Approximate values from a learned model for materials that may not exist.

PtBaSeS2 (C2/m); ML-r²SCAN and r²SCAN+rVV10; static εr: 14.7
Cd2SnSiP4 (I-4), As_Si center; ML-hybrid DFT (HSE06) (remark: further charges may be stable); E(+1/0) - E_VBM: 1.44 eV
Pd3Sr gate on amorphous HfO2; ML-DFT (r2SCAN) (remark: a learned potential made the glass; this method failed a lab check); effective work function (EWF): 4.01 eV
Bi2Al4O9 (Pbam), N_O center; ML-hybrid DFT (HSE06) (remark: further charges may be stable); E(0/-1) - E_VBM: 1.69 eV
Li2C2 (I4_1/acd); ML-DFT (r2SCAN); formation energy: -0.02 eV/atom
Hf6NiSe2 (P-62m); ML-DFT (r2SCAN); formation energy: -0.69 eV/atom
BaMg2NiP8O24 (P-1); ML-hybrid DFT (HSE06); predicted energy band gap: 6.20 eV
MgCdGa4S8 (P-4), (120) facet; ML-DFT (r2SCAN); surface energy: 0.62 J m-2
Y3Hf2AsAu3F29 (R3); ML-DFT (r2SCAN); predicted energy band gap: 2.67 eV
BaTaF7 (Pa-3), Ti_Ta center; ML-hybrid DFT (HSE06) (remark: further charges may be stable); E(0/-1) - E_VBM: 2.19 eV
SiO2-B2O3-ZnO-ZrO2 glass (molar ratio 61.6:8.1:15.1:15.1); ML-r²SCAN+rVV10 (remark: a learned potential made the glass); elastic modulus (E): 62 GPa
Ti5Al2C3(0001) on a LaOS(111) substrate, fit 2; ML-r²SCAN+rVV10 with HSE06 band edges (remark: this method failed a lab check); φBn: 1.52 eV
Ga16Si2Bi6O37 (C2/m); ML-DFT (r2SCAN); electron band mass: 0.79 m0
amorphous In48Ga26Zn21Si5 oxide; ML-r²SCAN+rVV10 (remark: a learned potential made the glass); material density: 6.02 g/cm³
Sr2FeCrO5 (Ima2); ML-r²SCAN+U; incompressibility: 130 GPa
BaTh(BO3)2 (Pmn2_1); ML-hybrid DFT (HSE06); static εr: 14.3